Neural-network predictions

Crystal, Symmetry, Theory, Remark, Highest zone-center phonon frequency [cm⁻¹]
LiNbN2, I41/amd, ML-DFT (r2SCAN), without LO-TO splitting, 666
Cd(CH4N2Se)2(SeCN)2·2H2O, P-1, ML-r²SCAN+rVV10, without LO-TO splitting, 3775
Rb3TaTe2Se2, Fmm2, ML-r²SCAN+rVV10, without LO-TO splitting, 272
Ca6Co(CN2)2N3, P21212, ML-DFT (r2SCAN), without LO-TO splitting, 2119
YNiPuO6, R3m, ML-hybrid DFT (HSE06), without LO-TO splitting, 756
HfMn3Te8Mo2Se3O, P21, ML-r²SCAN+rVV10, without LO-TO splitting, 458
Ta2NbHO8, Cc, ML-r²SCAN+rVV10, without LO-TO splitting, 2637
K2CeAs2O6, P-3m1, ML-DFT (r2SCAN), without LO-TO splitting, 811
BiNi2AlO6, P-3c1, ML-r²SCAN+U, without LO-TO splitting, 650
LaAg2, P6/mmm, ML-DFT (r2SCAN), without LO-TO splitting, 140
Ni2OTe, Cmm2, ML-DFT (r2SCAN), without LO-TO splitting, 503
ScGaSiO5, C2/m, ML-DFT (r2SCAN), without LO-TO splitting, 1023